Machine-learning estimates, not calculations

4H-SiC (space group P63mc), complex of Cl in place of one C atom and an O_C substitution; ML-predicted HSE06; binding energy of the complex formed via Cl_C(+2) + O_C(+1) → Cl_C–O_C(+3): 0.76 eV
zinc-blende ZnSe (space group F-43m), Y on Zn's site next to a vacancy of Zn; ML-predicted HSE06; neutral binding energy: 2.49 eV
low quartz (SiO2), nearest-neighbor pair of a potassium atom at an interstitial site and tellurium in place of one oxygen atom; ML-HSE06; binding energy (attraction positive) for Te_O(0) + K_i(-1) → Te_O–K_i(-1): 1.39 eV
rhombohedral LaAlO3, Sn on Al's site next to Zr on Al's site; ML-predicted HSE06; binding energy of the +1 complex: 0.09 eV
2H-WS2 (space group P63/mmc), As in place of one W atom paired with Li substituting for W; ML-predicted HSE06; charge-conserving binding energy for As_W(0) + Li_W(0) → As_W–Li_W(0): 0.66 eV
quartz-type GeO2, Mg_Ge-Zr_Ge pair; ML-predicted HSE06; neutral-state association energy: 0.97 eV
HfO2 (space group Pca21), niobium at a hafnium site paired with scandium replacing a hafnium atom; ML-estimated HSE06; energy lowering upon pairing, Nb_Hf(-3) + Sc_Hf(-1) → Nb_Hf–Sc_Hf(-4): -0.29 eV
crystalline InGaZnO4, with Ga and Zn ordered in rows, F interstitial next to Sn at a site normally held by Zn; ML-HSE06; pair binding energy at total charge +1: 1 eV
bixbyite In2O3 (space group Ia-3), one Sn atom in place of a host In atom directly beside the Si-on-O substitution; estimated HSE06; binding energy at E_F = the conduction band's bottom: 0.85 eV
anatase TiO2, Hf-on-Ti substitution adjacent to the Si_O substitutional defect; ML-HSE06; energy gain upon Hf_Ti(0) + Si_O(+4) → Hf_Ti–Si_O(+4): -0.02 eV
zinc-blende InP (space group F-43m), complex of interstitial Fe and interstitial O; ML-HSE06; binding energy in the neutral charge state: 0.33 eV
orthorhombic Si2N2O, Ni_i-Ni_i complex; ML-predicted HSE06; binding energy of the neutral pair: 0.58 eV
hexagonal La2O3 (space group P-3m1), interstitial Cu beside Ge replacing a La atom; surrogate HSE06; binding energy associated with Ge_La(+1) + Cu_i(+3) → Ge_La–Cu_i(+4): 0.53 eV
bulk 2H-MoS2, interstitial N atom adjacent to B at a site normally held by Mo; estimated HSE06; binding energy with the Fermi level at the valence band's top: 1.59 eV
θ-Al2O3, complex of a Mn_Al substitution and a Sn_Al substitution; surrogate HSE06; complex binding energy, Mn_Al(0) + Sn_Al(+1) → Mn_Al–Sn_Al(+1): 0.07 eV
β-Ga2O3, Cu on Ga's site next to interstitial Cl; ML-estimated HSE06; binding energy (positive if they attract) (Fermi level at mid-gap): 1.26 eV
wurtzite GaN (space group P63mc), nearest-neighbour pair of interstitial Li and the F-on-N substitution; ML-HSE06; binding energy associated with F_N(0) + Li_i(+1) → F_N–Li_i(+1): 0.44 eV
zinc-blende GaAs (space group F-43m), complex of one Ga atom in place of a host As atom and one P atom in place of a host As atom at nearest-neighbour separation; ML-predicted HSE06; binding energy (Fermi level at the conduction band's bottom): 0.07 eV
h-BN (space group P63/mmc), Si_B-F_i complex; surrogate HSE06; energy released by the reaction Si_B(+1) + F_i(-1) → Si_B–F_i(0): 2.04 eV
cubic diamond (C), Sc_C-H_i pair; ML-estimated HSE06; binding energy (positive if they attract) (Sc_C(-1) + H_i(-1) → Sc_C–H_i(-2)): -0.76 eV
SiGe, ordered as zinc blende (the real alloy is random), Al_Ge-V_Si complex; ML-predicted HSE06; energy gain upon Al_Ge(-1) + v_Si(+1) → Al_Ge–v_Si(0): 1 eV
cubic ZnS, nearest-neighbour pair of interstitial Fe and the Cl_S substitutional defect; ML-HSE06; binding energy of the complex formed via Cl_S(+1) + Fe_i(+2) → Cl_S–Fe_i(+3): -1 eV
zincite (ZnO), C on the O site next to an extra, interstitial F atom; ML-HSE06; binding energy for all-neutral constituents: 1.89 eV
tetragonal SrTiO3 (space group I4/mcm), Nb_Ti-Si_Sr pair; surrogate HSE06; complex binding energy for total charge +3: 0.02 eV
bixbyite Sc2O3, Y occupying one Sc site in the first coordination shell of a single Ge atom replacing Sc; ML-HSE06; binding energy (positive if they attract) (Ge_Sc(-1) + Y_Sc(0) → Ge_Sc–Y_Sc(-1)): 0.17 eV
zinc-blende GaP (space group F-43m), Mn-on-Ga substitution immediately neighbouring the O-on-P substitution; ML-HSE06; binding energy for Mn_Ga(-1) + O_P(0) → Mn_Ga–O_P(-1): 0.94 eV
cuprite Cu2O, Ga_Cu-H_i pair; ML-estimated HSE06; binding energy (positive if they attract) (between neutral defects): -0.07 eV
diamond cubic Si (space group Fd-3m), Mn_i defect directly beside a single Cl interstitial; surrogate HSE06; neutral complex dissociation energy: 1.31 eV
wurtzite AlN, substitutional Si on the N site as a nearest neighbour of W occupying one Al site; ML-predicted HSE06; neutral complex dissociation energy: 3.3 eV
zinc-blende AlAs, single Hf atom replacing Al next to an extra O atom between lattice sites; surrogate HSE06; binding energy (Fermi level at the valence band's top): 0.36 eV
B1 MgO, complex of niobium at a magnesium site and rhenium in place of one magnesium atom; ML-predicted HSE06; energy lowering upon pairing, Nb_Mg(+1) + Re_Mg(+1) → Nb_Mg–Re_Mg(+2): 0.1 eV
litharge-type SnO, Ba-on-Sn substitution immediately neighbouring the C interstitial; ML-estimated HSE06; pair binding energy for a Fermi level at mid-gap: 0.29 eV